Surrogate-model predictions

Compound	System	Theory	Migration enthalpy [eV]
BAs	Sr on the B site paired with a B vacancy with charge -4, zinc-blende	ML-estimated r2SCAN	3.92